# Surrogate-model predictions for real and hypothetical materials (not simulated directly)

compound & theory & interface dipole [eV] \\
\hline
monoclinic TaAs$_2$(20-1)/tetragonal Sr$_2$ZnN$_2$(001) & ML-r²SCAN+rVV10 & 3.50 \\
rhombohedral RbErS$_2$(0001)/orthorhombic KAuO$_2$(011) & ML-r²SCAN+rVV10 & -2.01 \\
monoclinic Ca$_3$V$_2$O$_8$(11-2)/monoclinic Ba$_3$As$_{14}$(001) & ML-r²SCAN+rVV10 & -0.48 \\
P21 Te2O5(001) on P4/nmm ThOSe(001) & ML-r²SCAN+rVV10 & -0.15 \\
Ccce AuSn4(110) on P42/nmc HfO2(001) & ML-r²SCAN+rVV10 & -0.13 \\
tetragonal AgAlSe$_2$(101)/tetragonal InGaP$_2$(100) [zincblende (110)] & ML-r²SCAN+rVV10 & 0.18 \\
tetragonal MgF$_2$(110)/perovskite LaRhO$_3$(110) & ML-r²SCAN+rVV10 & 1.49 \\
rhombohedral Ni$_3$S$_2$(10-11)/rhombohedral BaTiF$_6$(10-10) & ML-r²SCAN+rVV10 & 0.06 \\
Fm-3m NaBr(100) on Fd-3m La2Zr2O7(110) & ML-r²SCAN+rVV10 & 0.44 \\
cubic ZnSe(110)/tetragonal SnO$_2$(110) & ML-r²SCAN+rVV10 & -0.63 \\
cubic ZnSe(110)/rhombohedral ZnTiO$_3$(10-14) & ML-r²SCAN+rVV10 & 0.14 \\
Fm-3m RbI(100) on P42/mnm SnO2(100) & ML-r²SCAN+rVV10 & -1.83 \\
orthorhombic LaRh(010)/stannite Ag$_2$ZnSnS$_4$(110) & ML-r²SCAN+rVV10 & -2.36 \\
hexagonal Ho(10-10)/cubic PbS(100) & ML-r²SCAN+rVV10 & -0.43 \\
antifluorite Li$_2$O(111)/cubic CaO(100) & ML-r²SCAN+rVV10 & -0.37 \\
cubic CaS(100)/tetragonal AlInAs$_2$(001) [zincblende (100)] & ML-r²SCAN+rVV10 & -1.19 \\